# Approximate values from a learned model for real and hypothetical materials (not simulated directly)

Within ML-DFT-r2SCAN, ordered Mg0.75Cd0.25S [P6_3/mmc] is found to have a r2SCAN-calculated ε_inf of 4.99. Within ML-DFT-r2SCAN, Cr2S2Se2Zn [P-6m2] is found to have a high-frequency relative permittivity of 10.2. CuAlAt4 [I-4] was studied in ML-DFT-HSE06, where its high-frequency relative permittivity equals 5.00. SrGe(PO4)2 [P-1] was studied in ML-DFT-r2SCAN, where its high-frequency relative permittivity equals 2.83.